Q: What does ML-r²SCAN+rVV10 with HSE06 band edges give for Pnnm CuSe2(101) on P-3m1 AgScSe2(10-10) (remark: this method failed a lab check)?
A: The Schottky barrier height for holes is 0.29 eV.

Task: estimate the ML-r²SCAN+rVV10 with HSE06 band edges result for zinc-blende BN(110) with a monoclinic CuAl(001) overlayer (remark: this method failed a lab check).
Answer: Schottky barrier height for holes 3.16 eV

Task: estimate the ML-r²SCAN+rVV10 with HSE06 band edges result for Pm-3m PdCu3(110) on Fm-3m NdN(100) (remark: this method failed a lab check; 4f levels left out).
Answer: Schottky barrier height for holes 0.80 eV

Q: What does ML-r²SCAN+rVV10 with HSE06 band edges give for cubic BaSnO3(100) with an α-Ti3SiC2(0001) overlayer, fit 3 (remark: this method failed a lab check)?
A: The Schottky barrier height for holes is 3.43 eV.

Task: estimate the ML-r²SCAN+rVV10 with HSE06 band edges result for P-6m2 ZrTe(11-20) on Fd-3m MgIn2S4(100) (remark: this method failed a lab check).
Answer: Schottky barrier height for holes 2.42 eV

Task: estimate the ML-r²SCAN+rVV10 with HSE06 band edges result for rhombohedral SrNiF6(11-20) with an orthorhombic PtSi(011) overlayer (remark: this method failed a lab check).
Answer: Schottky barrier height for holes 3.30 eV

Q: What does ML-r²SCAN+rVV10 with HSE06 band edges give for cubic PbTe(100) with a tetragonal MnGa(001) overlayer (remark: this method failed a lab check)?
A: The Schottky barrier height for holes is 0.78 eV.

Q: What does ML-r²SCAN+rVV10 with HSE06 band edges give for InSe(0001) [P6_3/mmc] with a tetragonal Mo2N(001) overlayer (remark: this method failed a lab check)?
A: The Schottky barrier height for holes is 0.88 eV.